| Crystal | Space group | Theory | Mean electron effective mass [electron masses] |
|---|---|---|---|
| Na2MgTe2 | Ibam | ML-r²SCAN+rVV10 | 0.227 |
| RbTaTeO6 | P4122 | ML-DFT-r2SCAN | 0.73 |
| Na3Li6Pa2NbO12 | Cm | ML-DFT-r2SCAN | 18.5 |
| Rb2KScH6 | P1 | ML-DFT-r2SCAN | 1.20 |